Neural-network predictions for real and hypothetical materials

When CoIrGaAl (P4mm) is calculated with ML-r2SCAN, the formation energy per atom is -0.56 eV/atom.
We ran ML-r2SCAN+rVV10 with HSE06 band edges on the K(111)/Ge2Sb2Te5(0001) interface (remark: this method failed a lab check) and found that its n-type barrier height is -0.24 eV.